Properties predicted by machine learning for materials that may not exist:

Q: What does ML-r2SCAN meta-GGA give for Mg1 Ni4 Sr2 Te3 [P-4m2]?
A: The predicted E_g is 0.00 eV.